Estimates, from a fitted model

compound | ML-estimated compression modulus [GPa]
LiIn0.9B0.1Cr4O8: 191
K3BiH6C2O8: 24.0
CaSn2: 39.3
AlLaS3: 81
MgCd3F8: 94
AgH0.9F0.1: 58
RuMgO3: 179
LaGa0.6Ni4.4: 127
Ti0.3Zr0.7B1.97: 235
NiMgLaH7: 60
Bi2Cd2Sr: 38.8
Cu2Nb4C: 199
iron monoantimonide [#62]: 87
Mn1.38Cd1.62TeO6 [#148]: 139
HoAs0.3P0.7O4: 153
Pd10Ni6Gd3: 149